Surrogate-model predictions

Within ML-predicted HSE06, Ga on C's site next to Ti on Si's site in 4H-SiC (remark: shallow levels aren't counted) is found to have a +1/0 level relative to the VBM of 0.71 eV.
Within estimated HSE06, substitutional Ge on the Al site as a nearest neighbour of an interstitial Cl atom in alpha-Al2O3 (remark: shallow levels aren't counted) is found to have a +1/0 charge-state transition energy above the VBM of 3.84 eV.
The Re_Ga substitutional defect next to substitutional Sc on the Ga site in wurtzite GaN was studied in estimated HSE06 (remark: shallow levels aren't counted), where its +2/+1 charge-state transition energy above the VBM equals 1.6 eV.
B occupying one Sn site paired with Ca on the Sn sublattice at nearest-neighbour distance in rutile SnO2 was studied in estimated HSE06 (remark: shallow levels aren't counted), where its transition level for 0/-1 relative to the VBM equals 1.05 eV.
Within ML-estimated HSE06, the Sr_Al substitutional defect next to one La atom in place of a host Al atom in wurtzite AlN (P63mc) (remark: shallow levels aren't counted) is found to have a transition level above valence band (0/-1) of 1.37 eV.
Within surrogate HSE06, a S_O substitution beside a Lu_Zr substitution in monoclinic ZrO2 (remark: shallow levels aren't counted) is found to have a +7/+5 charge-state transition energy above the VBM of 0.18 eV.
Within ML-estimated HSE06, a complex of a potassium interstitial and a sodium atom at an interstitial site in zinc-blende ZnSe (remark: shallow levels aren't counted) is found to have a transition level above valence band (+2/0) of 2.36 eV.
Within ML-estimated HSE06, a nearest-neighbor pair of an O atom occupying a Zr site and Ge in place of one Zr atom in ZrSiO4 (I41/amd) (remark: shallow levels aren't counted) is found to have a transition level above valence band (+2/+1) of 0.92 eV.
Substitutional Sr on the Hf sublattice beside In replacing a Hf atom in polar orthorhombic HfO2 was studied in ML-predicted HSE06 (remark: shallow levels aren't counted), where its transition level above valence band (+1/0) equals 0.56 eV.
Within ML-estimated HSE06, Mg on Si's site next to interstitial Fe in α-quartz SiO2 (remark: shallow levels aren't counted) is found to have a transition level above valence band (0/-1) of 3.12 eV.
Within ML-predicted HSE06, a complex of a single Ti atom replacing Si and substitutional C on the Si site at nearest-neighbour separation in orthorhombic Si2N2O (remark: shallow levels aren't counted) is found to have a (-1/-2) level measured from the valence band maximum of 5.67 eV.
Within estimated HSE06, Ca substituting for Hf next to Ga substituting for Hf in Hf0.5Zr0.5O2 in hafnia's polar orthorhombic form, with Hf and Zr in alternate (001) planes (remark: shallow levels aren't counted) is found to have a ε(-1/-3) − E_V of 1.62 eV.
An empty As lattice site and a single Ga atom replacing As on neighbouring sites in zinc-blende AlAs was studied in ML-HSE06 (remark: shallow levels aren't counted), where its 0/-1 level relative to the VBM equals 1.14 eV.
Within estimated HSE06, In on Ti's site next to interstitial Be in anatase TiO2 (remark: shallow levels aren't counted) is found to have a ε(+2/+1) referenced to the valence band edge of 0.59 eV.
Within ML-HSE06, a complex of Ca at a Si site and Zr substituting for Si in β-Si3N4 (remark: shallow levels aren't counted) is found to have a 0/-1 level, VBM-referenced of 1.46 eV.
Within ML-predicted HSE06, an O_i interstitial beside substitutional Ni on the W sublattice in bulk 2H-WSe2 (remark: shallow levels aren't counted) is found to have a E(0/-1) − E_VBM of 0.65 eV.
Within ML-predicted HSE06, the Nb_Ga-H_i complex in β-Ga2O3 (remark: shallow levels aren't counted) is found to have an energy of the +3/+2 transition above the valence band top of 2.5 eV.
Within estimated HSE06, Ag in place of one Si atom next to Ru replacing a Si atom in zinc-blende SiGe (F-43m) (an ordered alloy) (remark: shallow levels aren't counted) is found to have a ε(0/-1) above the valence band maximum of 0.67 eV.
One W atom in place of a host In atom in the first coordination shell of the Co interstitial in bixbyite In2O3 was studied in surrogate HSE06 (remark: shallow levels aren't counted), where its ε(+5/+4) above the valence band maximum equals 1.2 eV.
Within ML-predicted HSE06, the nearest-neighbour configuration of a single H interstitial and the P-on-As substitution in cubic GaAs (remark: shallow levels aren't counted) is found to have a position of the +1/-1 level above the VBM of 0.93 eV.
A nearest-neighbor pair of substitutional antimony on the boron sublattice and substitutional nitrogen on the boron sublattice in h-BN (P63/mmc) was studied in ML-estimated HSE06 (remark: shallow levels aren't counted), where its transition level for 0/-1 relative to the VBM equals 4.53 eV.
Within surrogate HSE06, the Y-on-Cu substitution next to the Y_Cu substitutional defect in cuprite Cu2O (remark: shallow levels aren't counted) is found to have a +2/+1 thermodynamic level (from VBM) of 1.28 eV.
Within ML-estimated HSE06, the 1NN complex of one Be atom in place of a host Ge atom with P substituting for Ge in α-quartz GeO2 (P3121) (remark: shallow levels aren't counted) is found to have a ε(0/-1) above the valence band maximum of 2.25 eV.
Within ML-predicted HSE06, Ge on Ga's site next to Nb on Ga's site in CuAu-I ordered InGaAs2 (P-4m2) (an ordered alloy) (remark: shallow levels aren't counted) is found to have a location of ε(+3/+1) above the valence band edge of 0.08 eV.